# Surrogate-model predictions

orthorhombic ordered AgGe0.5Si0.5Te2 (space group Pmn21)
functional: ML-HSE06
predicted energy band gap: 1.06 eV

VCoAu (space group P4/nmm)
functional: ML-HSE06
predicted energy band gap: 0.00 eV

hexagonal Na2OsF7 (space group P63mc)
functional: ML-HSE06
predicted energy band gap: 3.52 eV

rhombohedral MgSi4N4 (space group R-3m)
functional: ML-HSEsol
predicted energy band gap: 2.05 eV

tetragonal NaAlS2 (space group I-42d)
functional: ML-HSE06+D3
predicted energy band gap: 4.75 eV

monoclinic KTeTlBi (space group P21/c)
functional: ML-HSE06
predicted energy band gap: 0.80 eV

LiAg3Se2 (space group P21)
functional: ML-GW (G0W0 from HSE06)
predicted energy band gap: 1.09 eV

monoclinic Ta5SbSe4 (space group Cm)
functional: ML-HSE06
predicted energy band gap: 0.00 eV

tetragonal FePb2Sb (space group P4/nmm)
functional: ML-HSE06
predicted energy band gap: 0.00 eV

Li2Pt2S (space group Pn-3m)
functional: ML-HSE06
predicted energy band gap: 0.00 eV

rhombohedral ordered Cd0.8Zn0.2Te (space group R3m)
functional: ML-GW (G0W0 from r²SCAN)
predicted energy band gap: 1.75 eV

monoclinic Ba16AcLa7Sb8O48 (space group C2/m)
functional: ML-GW (G0W0 from r²SCAN)
predicted energy band gap: 5.89 eV